Surrogate-model predictions

Formula; Theory; Remark; Work of separation [J/m²]
Zr2Ni(211)/PbTe(100) interface; ML-predicted r2SCAN+rVV10; this method failed a lab check: work of separation; 2.24
K(100)/SrGeO3(11-1) interface; ML-predicted r2SCAN+rVV10; this method failed a lab check: work of separation; 0.51
GaAsO4(01-12)/Sr4As2O(001) interface; ML-predicted r2SCAN+rVV10; -; 1.15
Rh2P(110)/SrIn2O4(001) interface; ML-predicted r2SCAN+rVV10; this method failed a lab check: work of separation; 1.36
TiB2(0001)/KTbS2(0001) interface; ML-predicted r2SCAN+rVV10; this method failed a lab check: work of separation; 0.8
HoTe(100)/ZrB2(0001) interface; ML-predicted r2SCAN+rVV10; -; 2.24
RhSi(100)/PbTe(110) interface; ML-predicted r2SCAN+rVV10; this method failed a lab check: work of separation; 1.09
Ce(001)/TiO2(001) (anatase type) stack; ML-predicted r2SCAN+rVV10; this method failed a lab check: a work of adhesion's change between two substrates; 2.55